Estimated by a model fitted to DFT

Task: estimate the ML-estimated HSE result for the ($\mathrm{Cl_{i}}$–$\mathrm{O_{i}}$) defect complex in cubic yttrium(III) oxide (Ia$\bar{3}$) (remark: shallow levels aren't counted).
Answer: (1+/2+) charge transition level below the CBM 5.04 eV

Q: What does ML-HSE give for Sc on La's site next to a vacancy of O in rhombohedral LaAlO3 (R-3c) (remark: shallow levels aren't counted)?
A: The (1+/2+) charge transition level below the CBM is 1.62 eV.

Task: estimate the estimated HSE result for the ($\mathrm{Mg_{W}}$–$\mathrm{H_{i}}$) defect complex in tungstenite (tungsten disulphide) (P6$_3$/mmc) (remark: shallow levels aren't counted).
Answer: (1−/0) charge transition level below the CBM 1.37 eV

Task: estimate the ML-HSE result for Ga on O's site next to N on O's site in alpha-Al2O3 (R-3c) (remark: shallow levels aren't counted).
Answer: (2−/1−) charge transition level below the CBM 3.08 eV

Task: estimate the ML-estimated HSE result for the ($\mathrm{F_{N}}$–$\mathrm{W_{Ga}}$) defect complex in α-gallium(III) nitride (remark: shallow levels aren't counted).
Answer: (4+/5+) charge transition level below the CBM 2.86 eV

Task: estimate the surrogate HSE result for the ($\mathrm{Hf_{Sn}}$–$\mathrm{Sc_{Sn}}$) defect complex in rutile stannic oxide (remark: shallow levels aren't counted).
Answer: (1−/0) charge transition level below the CBM 1.92 eV

Task: estimate the estimated HSE result for the ($\mathrm{Al_{C}}$–$\mathrm{P_{C}}$) defect complex in 4H-silicon carbide (remark: shallow levels aren't counted).
Answer: (1+/2+) charge transition level below the CBM 2.62 eV

Q: What does surrogate HSE give for the ($\mathrm{Ti_{Zr}}$–$\mathrm{N_{i}}$) defect complex in zircon-type ZrSiO$_4$ (remark: shallow levels aren't counted)?
A: The (2+/3+) charge transition level below the CBM is 5.41 eV.

Q: What does surrogate HSE give for B on Hf's site next to Ca on Hf's site in monoclinic HfO2 (P21/c) (remark: shallow levels aren't counted)?
A: The (1−/0) charge transition level below the CBM is 4.76 eV.

Task: estimate the ML-estimated HSE result for As on O's site next to Lu on Ti's site in anatase TiO2 (I41/amd) (remark: shallow levels aren't counted).
Answer: (1−/0) charge transition level below the CBM 0.99 eV

Task: estimate the ML-estimated HSE result for the ($\mathrm{Na_{In}}$–$\mathrm{Te_{O}}$) defect complex in IGZO (P2/m) (ordered alloy structure) (remark: shallow levels aren't counted).
Answer: (2+/3+) charge transition level below the CBM 2.33 eV

Q: What does ML-HSE give for interstitial Cl next to interstitial Fe in diamond cubic Si (Fd-3m) (remark: shallow levels aren't counted)?
A: The (1+/2+) charge transition level below the CBM is 1 eV.